Neural-network predictions for real and hypothetical materials (not first-principles results)

[ML-r²SCAN] VMnGa₅ (#123): cohesive energy of the solid = 3.31 eV per atom
[ML-r2SCAN+rVV10 shifted to the HSE06 gap] NaUC3N3Cl9 (P-1): long-wavelength refractive index = 1.78